Rough figures, taken from calculations and perturbed at random

approximate HSE06 predicts that the Sr_Hf-Ta_Hf complex in monoclinic HfO2 has a complex binding energy for total charge -1 of 0.4 eV.
approximate HSE06 gives substitutional Be on the Al site and a single S atom replacing N on neighbouring sites in wurtzite AlN an equilibrium binding energy at the valence band's top of 0.48 eV.
approximate HSE06 predicts that Zn substituting for Si paired with Ge on the Si sublattice at nearest-neighbour distance in c-Si has a defect-pair binding energy for Ge_Si(0) + Zn_Si(0) → Ge_Si–Zn_Si(0) of 0.32 eV.
approximate HSE06 predicts that a nearest-neighbor pair of an oxygen atom occupying a nitrogen site and arsenic at a nitrogen site in wurtzite GaN (space group P63mc) has a binding energy for all-neutral constituents of 0.35 eV.
approximate HSE06 gives a nearest-neighbor pair of a vacant oxygen site and a vacancy on the beryllium site in wurtzite BeO (space group P63mc) (remark: v_Be–v_O(-4) is lower with its parts further apart; v_Be–v_O(-4) may not be converged) an energy lowering upon pairing, v_Be(-2) + v_O(-2) → v_Be–v_O(-4) of -1.43 eV.
approximate HSE06 gives the W_In substitutional defect with the H_i defect as its nearest neighbour in crystalline InGaZnO4, with Ga and Zn ordered in rows a binding energy evaluated at the conduction band's bottom of -0.02 eV.
approximate HSE06 predicts that a single Hf atom replacing Y as a nearest neighbour of a single Hf atom replacing Y in cubic Y2O3 has a binding energy (positive if they attract) (Hf_Y(0) + Hf_Y(+1) → Hf_Y–Hf_Y(+1)) of 0.2 eV.
approximate HSE06 gives the Be_Si-Be_Si complex in 4H-SiC (remark: Be_Si–Be_Si(-4) may not be converged; Be_Si–Be_Si can rearrange into a lower defect) a binding energy (positive if they attract) (Fermi level at the conduction band's bottom) of -1.9 eV.
approximate HSE06 predicts that Zn occupying one Ga site next to Be substituting for Ga in zinc-blende GaAs (space group F-43m) has a binding energy (positive if they attract) (between neutral defects) of 0.09 eV.
approximate HSE06 gives a complex of aluminum at a zinc site and a Si_Zn substitution in wurtzite ZnO an association energy for Al_Zn(+1) + Si_Zn(+2) → Al_Zn–Si_Zn(+3) of -1.03 eV.
approximate HSE06 predicts that a nearest-neighbor pair of N on the O site and Hf replacing an Al atom in θ-Al2O3 has a complex binding energy, Hf_Al(+1) + N_O(-1) → Hf_Al–N_O(0) of 0.94 eV.
approximate HSE06 gives a vacant N site as a nearest neighbour of the Mg-on-B substitution in bulk hexagonal BN a binding energy (Fermi level at the valence band's top) of 2.56 eV.
approximate HSE06 predicts that an As atom occupying a Si site next to S on the O site in alpha-quartz SiO2 (space group P3221) has a neutral-state association energy of 0.93 eV.
approximate HSE06 predicts that an yttrium atom occupying a zirconium site beside tantalum replacing a hafnium atom in Hf0.5Zr0.5O2 in hafnia's polar orthorhombic form, with Hf and Zr in alternate (001) planes has a binding energy of the neutral pair of 4.21 eV.
approximate HSE06 gives a nearest-neighbor pair of the Zr vacancy and a F_O substitution in monoclinic ZrO2 (remark: the host may rearrange around F_O–v_Zr(0); F_O–v_Zr can rearrange into a lower defect; the host may rearrange around v_Zr(0); v_Zr can rearrange into a lower defect) a E_B (neutral) of 4.1 eV.
approximate HSE06 predicts that the 1NN complex of one Sn atom in place of a host In atom with a single O vacancy in bixbyite In2O3 (space group Ia-3) has an energy released by the reaction Sn_In(+1) + v_O(+1) + e⁻ → Sn_In–v_O(+1) of 0.23 eV.